Estimates for ideal, clean interfaces

When the PtSn(10-10)/ZrTe3(001) interface is calculated with surrogate r²SCAN+rVV10, the work of separation is 0.63 J/m².

We ran surrogate r²SCAN+rVV10 on the Fe3Al2Si4(001)/YZn(100) interface and found that its work of separation is 3.44 J/m².

When the Sn(101)/Ag(110) interface is calculated with surrogate r²SCAN+rVV10, the work of separation is 1.67 J/m².

We ran surrogate r²SCAN+rVV10 on the Ni2Si(001)/Ti3Al(0001) interface and found that its work of separation is 4.43 J/m².

We ran surrogate r²SCAN+rVV10 on I4/mcm BaTe2(112) on P21/c Ag2SiS3(001) and found that its work of separation is 0.55 J/m².

When the ZrSi(111)/NiSb2(010) interface is calculated with surrogate r²SCAN+rVV10, the work of separation is 1.56 J/m².

When P63/mmc Dy(10-10) on P42/mnm TiO2(101) is calculated with surrogate r²SCAN+rVV10 (remark: this method failed a lab check: work of separation), the work of separation is 2.96 J/m².

We ran surrogate r²SCAN+rVV10 on the TaO2(100)/RbBr(100) interface (remark: this method failed a lab check: work of separation) and found that its work of separation is 0.42 J/m².

We ran surrogate r²SCAN+rVV10 on Fm-3m Co2FeAl(110) on Pbam Bi2Al4O9(010) (remark: this method failed a lab check: work of separation) and found that its work of separation is 0.5 J/m².

We ran surrogate r²SCAN+rVV10 on a film of Ce(001) on TiAl-terminated Ti3AlC(111) (remark: this method has passed no lab check, and failed one on pairs that react) and found that its work of separation is 2.79 J/m².

When the Ru(10-11)/RbHoSe2(10-14) interface is calculated with surrogate r²SCAN+rVV10 (remark: this method failed a lab check: work of separation), the work of separation is 1.56 J/m².

When the Ni2B(101)/Cu(111) interface is calculated with surrogate r²SCAN+rVV10, the work of separation is 3.61 J/m².